1. crystalline Ta3NbC4/a-ZrO2 interface: ML-r2SCAN (remark: a learned potential made the glass; this method failed a lab check) effective work function 3.91 eV
2. Bi3Ir/a-Al2O3 interface, interfacial oxygen 4.5 nm⁻²: ML-r2SCAN (remark: a learned potential made the glass; this method failed a lab check) effective work function 4.85 eV
3. LaTa/a-HfO2 interface, interfacial oxygen 7 nm⁻²: ML-r2SCAN (remark: a learned potential made the glass; this method failed a lab check) effective work function 3.29 eV
4. Ru3Re/a-HfO2 interface: ML-r2SCAN (remark: a learned potential made the glass; this method failed a lab check) effective work function 4.30 eV